Surrogate-model predictions

ML-predicted DFT-HSE06 run on B4 ZnO, Be interstitial defect complexed with a Nb-on-Zn substitution (remark: shallow levels aren't counted) finished: (2+/+) CTL above the VBM = 2.25 eV
surrogate DFT-HSE06 run on zinc-blende ZnS (space group F-43m), Be on Zn's site next to a vacancy of Zn (remark: shallow levels aren't counted) finished: (+/0) CTL above the VBM = 0.25 eV
ML-estimated DFT-HSE06 run on bixbyite In2O3 (space group Ia-3), Ba on In's site next to Sc on In's site (remark: shallow levels aren't counted) finished: (0/−) CTL above the VBM = 0.98 eV
ML-estimated DFT-HSE06 run on α-Al2O3, vanadium interstitial defect complexed with a Si-on-Al substitution (remark: shallow levels aren't counted) finished: (0/−) CTL above the VBM = 6.65 eV